Surrogate-model predictions

Pnma NiSi(011) on P-3m1 Hf2N2S(0001) by ML-predicted r²SCAN+rVV10 (remark: this method failed a lab check: work of separation) => ideal work of separation 1.93 J/m2